Estimates for ideal, clean interfaces

[ML-estimated r²SCAN+rVV10] film of hexagonal Mg(10-10) on hexagonal Ti(10-10): work of separation = 2.36 J/m²
[ML-estimated r²SCAN+rVV10] film of rhombohedral Ti5Al2C3(0001) on CsCl-type YAg(111): work of separation = 3.01 J/m²
[ML-estimated r²SCAN+rVV10] film of cubic TaN(100) on cubic ZnSe(110) (remark: this method failed a lab check: work of separation): work of separation = 0.84 J/m²
[ML-estimated r²SCAN+rVV10] film of rhombohedral PtTe(0001) on tetragonal MnPd(110): work of separation = 1.64 J/m²
[ML-estimated r²SCAN+rVV10] ZnAl2O4(001) with a Ba(110) overlayer (remark: this method failed a lab check: a work of adhesion's change between two substrates): work of separation = 1.46 J/m²
[ML-estimated r²SCAN+rVV10] film of monoclinic Ni3Sn4(001) on TiSi2(001) [Fddd]: work of separation = 2.55 J/m²
[ML-estimated r²SCAN+rVV10] C2/m Sr2Ru3O10(10-1) on P4/nmm Bi2OS2(001) (remark: this method failed a lab check: work of separation): work of separation = 0.85 J/m²
[ML-estimated r²SCAN+rVV10] film of orthorhombic Ca2Si(100) on tetragonal SnO2(101): work of separation = 2.21 J/m²
[ML-estimated r²SCAN+rVV10] P6/mmm Li3N(10-10) on R-3c Ga2O3(10-11): work of separation = 2.07 J/m²
[ML-estimated r²SCAN+rVV10] film of γ-Ni(110) on cubic RuAl(110): work of separation = 4.48 J/m²
[ML-estimated r²SCAN+rVV10] film of rhombohedral Ni3S2(21-31) on α-Ga(100): work of separation = 0.92 J/m²
[ML-estimated r²SCAN+rVV10] film of cubic NbC(100) on tetragonal BaS3(001) (remark: this method failed a lab check: work of separation): work of separation = 0.73 J/m²
[ML-estimated r²SCAN+rVV10] film of cubic Ba3SnO(110) on tetragonal TaP(103): work of separation = 1.15 J/m²
[ML-estimated r²SCAN+rVV10] film of cubic YB6(111) on tetragonal TaO2(100): work of separation = 1.91 J/m²
[ML-estimated r²SCAN+rVV10] film of tetragonal Cr5B3(001) on orthorhombic Sb2S3(100) (remark: this method failed a lab check: work of separation): work of separation = 3.49 J/m²
[ML-estimated r²SCAN+rVV10] LaB6(111) with a Cu(001) overlayer (remark: this method has passed no lab check, and failed one on pairs that react): work of separation = 2.15 J/m²